Estimates for ideal, clean interfaces

{"compound": "Zr(0001)/VSi2(0001) (C40 structure) stack", "method": "ML-estimated r²SCAN+rVV10", "remark": "this method has passed no lab check, and failed one on pairs that react", "work of separation [J/m²]": 4.04}
{"compound": "film of CaF2(110) (Fm-3m) on DyCl3(010) (Cmcm)", "method": "ML-estimated r²SCAN+rVV10", "work of separation [J/m²]": 0.24}
{"compound": "Pm-3m NbRh3(110) on Cmcm Nb2B3(010)", "method": "ML-estimated r²SCAN+rVV10", "work of separation [J/m²]": 5.02}
{"compound": "film of V(100) (Im-3m) on KNdTe2(0001) (R-3m)", "method": "ML-estimated r²SCAN+rVV10", "remark": "this method failed a lab check: work of separation", "work of separation [J/m²]": 0.36}
{"compound": "film of Ti2AlN(10-10) (P63/mmc) on ThO2(111) (Fm-3m)", "method": "ML-estimated r²SCAN+rVV10", "remark": "this method failed a lab check: work of separation", "work of separation [J/m²]": 0.81}
{"compound": "P4/mmm CoPt(001) on Cmcm Ta3N5(110)", "method": "ML-estimated r²SCAN+rVV10", "remark": "this method failed a lab check: work of separation", "work of separation [J/m²]": 2.53}
{"compound": "film of Al(111) (Fm-3m) on MoC(11-20) (P-6m2)", "method": "ML-estimated r²SCAN+rVV10", "work of separation [J/m²]": 3.87}
{"compound": "Nb(110)/Nb2C(01−11) (anti-CdI2 structure) stack", "method": "ML-estimated r²SCAN+rVV10", "remark": "this method has passed no lab check, and failed one on pairs that react", "work of separation [J/m²]": 4.16}
{"compound": "film of WN(0001) (P-6m2) on Nb3Si(100) (P42/n)", "method": "ML-estimated r²SCAN+rVV10", "work of separation [J/m²]": 5.42}
{"compound": "film of YbHg(100) (Pm-3m) on TaGe2(10-11) (P6222)", "method": "ML-estimated r²SCAN+rVV10", "work of separation [J/m²]": 2.77}
{"compound": "NiAl(110)/Nb2O5(111) (B-type pentoxide structure) stack", "method": "ML-estimated r²SCAN+rVV10", "remark": "this method failed a lab check: a work of adhesion's change between two substrates", "work of separation [J/m²]": 1.07}
{"compound": "film of MoO2(100) (P21/c) on Ba5Ta4O15(0001) (P-3m1)", "method": "ML-estimated r²SCAN+rVV10", "remark": "this method failed a lab check: work of separation", "work of separation [J/m²]": 0.63}
{"compound": "film of FePd(101) (P4/mmm) on RbYS2(10-14) (R-3m)", "method": "ML-estimated r²SCAN+rVV10", "remark": "this method failed a lab check: work of separation", "work of separation [J/m²]": 1.02}
{"compound": "CuAu(101)/LaInO3(001) (orthorhombic perovskite structure) stack", "method": "ML-estimated r²SCAN+rVV10", "remark": "this method failed a lab check: a work of adhesion's change between two substrates", "work of separation [J/m²]": 1.12}
{"compound": "film of Pt(100) (Fm-3m) on Pt2B(0001) (P63/mmc)", "method": "ML-estimated r²SCAN+rVV10", "work of separation [J/m²]": 3.94}
{"compound": "film of KO(010) (Cmce) on NiO(100) (Fm-3m)", "method": "ML-estimated r²SCAN+rVV10", "work of separation [J/m²]": 0.57}
{"compound": "film of Co(111) (Fm-3m) on Nb2C(100) (Pnma)", "method": "ML-estimated r²SCAN+rVV10", "work of separation [J/m²]": 3.4}
{"compound": "P63/mmc Ti2AlC(0001) on F-43m InSb(111)A", "method": "ML-estimated r²SCAN+rVV10", "remark": "this method failed a lab check: work of separation", "work of separation [J/m²]": 2.95}
{"compound": "film of NiSb(0001) (P63/mmc) on MgGeO3(11-1) (C2/c)", "method": "ML-estimated r²SCAN+rVV10", "remark": "this method failed a lab check: work of separation", "work of separation [J/m²]": 1.83}
{"compound": "Fm-3m HoAs(100) on P42/nmc ZrO2(001)", "method": "ML-estimated r²SCAN+rVV10", "remark": "this method failed a lab check: work of separation", "work of separation [J/m²]": 0.95}
{"compound": "film of V3Si(110) (Pm-3n) on PtSe2(0001) (P-3m1)", "method": "ML-estimated r²SCAN+rVV10", "work of separation [J/m²]": 3.08}
{"compound": "film of MgAu(111) (Pm-3m) on LaNbO4(010) (C2/c)", "method": "ML-estimated r²SCAN+rVV10", "remark": "this method failed a lab check: work of separation", "work of separation [J/m²]": 0.86}
{"compound": "film of ZnGeO3(0001) (R-3) on MgB4(100) (Pnma)", "method": "ML-estimated r²SCAN+rVV10", "work of separation [J/m²]": 1.43}
{"compound": "film of V6Si5(110) (Ibam) on V(111) (Im-3m)", "method": "ML-estimated r²SCAN+rVV10", "work of separation [J/m²]": 5.2}